{"compound": "a-(HfO2)0.433(TiO2)0.356(Nb2O5)0.111(MgO)0.1", "method": "ML-r2SCAN+rVV10", "remark": "a learned potential made the glass", "material density [g/cm3]": 6.28}
{"compound": "Si (001)–Sc5Pb3 interface, with interfacial As", "method": "ML-r2SCAN", "energy per unit interface area [J m-2]": -0.09}
{"compound": "amorphous Hf87Y8Ti5 oxide", "method": "ML-r2SCAN", "remark": "a learned potential made the glass", "static k value": 19.6}
{"compound": "ordered CaI0.5Cl1.5", "space_group": "R-3m", "method": "ML-r2SCAN+rVV10", "hole effective mass mh* [mₑ]": 1.56}